Surrogate-model predictions

According to ML-r²SCAN+rVV10, ilmenite-type CaSnO3(10-14) with a SiO2(100) (P4_12_12) overlayer has a work of separation of 2.4 J/m².
At the ML-r²SCAN+rVV10 level, cubic AlAs(110) with a ζ-Fe2N-type V2C(010) overlayer (remark: this method failed a lab check: work of separation) shows a work of separation of 2.53 J/m².
At the ML-r²SCAN+rVV10 level, orthorhombic YFeO3(001) with a tetragonal Pd4Se(100) overlayer (remark: this method failed a lab check: work of separation) shows a work of separation of 1.88 J/m².
At the ML-r²SCAN+rVV10 level, cubic CsAu(100) with a cubic ScPt3(100) overlayer (remark: this method failed a lab check: work of separation) shows a work of separation of 1.56 J/m².
According to ML-r²SCAN+rVV10, cubic K2O(110) with a cubic Ir(110) overlayer (remark: this method failed a lab check: work of separation) has a work of separation of 1.59 J/m².
At the ML-r²SCAN+rVV10 level, hexagonal ZnS(0001)A with a trigonal SnS2(0001) overlayer shows a work of separation of 0.31 J/m².
At the ML-r²SCAN+rVV10 level, cubic Laves phase NdMg2(111) with a cubic Fe(111) overlayer shows a work of separation of 3.04 J/m².
According to ML-r²SCAN+rVV10, hexagonal AlN(11-20) with a tetragonal Ir3Si(001) overlayer (remark: this method failed a lab check: work of separation) has a work of separation of 3.13 J/m².
At the ML-r²SCAN+rVV10 level, Ru(0001) bonded to ZrSi(111) (remark: this method has passed no lab check, and failed one on pairs that react) shows a work of separation of 4.08 J/m².
According to ML-r²SCAN+rVV10, hexagonal Li3As(0001) with a tetragonal TaO2(110) overlayer (remark: this method failed a lab check: work of separation) has a work of separation of 0.98 J/m².
At the ML-r²SCAN+rVV10 level, TiAl(101) bonded to tetragonal zirconia-structured ZrO2(101) (remark: this method failed a lab check: a work of adhesion's change between two substrates) shows a work of separation of 1.66 J/m².
According to ML-r²SCAN+rVV10, CuAu(101) bonded to Ti-ended Ti2SC(0001) (remark: this method has passed no lab check, and failed one on pairs that react) has a work of separation of 3.91 J/m².